Estimated by a model fitted to DFT

surrogate HSE06 run on monoclinic HfO2 in P21/c, P_O-Ta_Hf pair (remark: shallow levels aren't counted) finished: transition level above valence band (0/-1) = 4.82 eV